These calculated values have been blurred a little, so none is exact

According to approximate HSE06, a complex of fluorine replacing an oxygen atom and a hydrogen interstitial in monoclinic HfO2 has a binding energy (positive if they attract) (F_O(+1) + H_i(-1) → F_O–H_i(0)) of 0.13 eV. According to approximate HSE06, the Al_Si-N_C pair in 3C-SiC (remark: Al_Si(0) may not be converged) has a neutral-state association energy of 2.87 eV. At the approximate HSE06 level, a complex of the C_N substitutional defect and one O atom in place of a host N atom at nearest-neighbour separation in β-Si3N4 (remark: the host may rearrange around O_N(0)) shows a binding energy, neutral complex from neutral partners of 3.07 eV. According to approximate HSE06, Na on Ca's site next to a vacancy of F in fluorite CaF2 has a binding energy (positive if they attract) (Fermi level at the conduction band's bottom) of -0.88 eV. According to approximate HSE06, a single Sr atom replacing La adjacent to a single Ca atom replacing La in rhombohedral perovskite LaAlO3 has a neutral complex dissociation energy of 0.28 eV. At the approximate HSE06 level, C substituting for As immediately neighbouring one C atom in place of a host As atom in In0.5Ga0.5As, with In and Ga in alternate (001) planes (the real alloy is mostly random) (remark: the host may rearrange around C_As–C_As(0)) shows a binding energy (positive if they attract) (between neutral defects) of 0.6 eV. According to approximate HSE06, the nearest-neighbour pair of Ge on the Ga sublattice and a vacancy left by a missing Ga atom in wurtzite GaN has a neutral binding energy of 2.52 eV. According to approximate r2SCAN, Sn_Ti with a neighbouring V_Ti in rock-salt TiN has a kinetic barrier to long-range diffusion (in all three dimensions) of 3.89 eV. According to approximate HSE06, interstitial Sb in the +1 charge state in ZnSe in F-43m (zinc-blende) has a rate-limiting migration barrier (in all three dimensions) of 0.71 eV. At the approximate HSE06 level, F substituting for S and one Ti atom in place of a host Mo atom on neighbouring sites in 2H-MoS2 shows a neutral binding energy of 1.7 eV. At the approximate HSE06 level, C at a P site next to a Mg atom occupying an In site in cubic InP in F-43m shows a binding energy at E_F = the conduction band's bottom of -0.62 eV. At the approximate r2SCAN level, C substituting O and migrating via a O vacancy, q = 0 in bixbyite In2O3 (remark: r2SCAN's barrier changed by -0.36 eV from the smaller supercell to the larger, so it may not be converged in the cell's size) shows a rate-limiting migration barrier (at least along [1 1 1]) of 1.9 eV.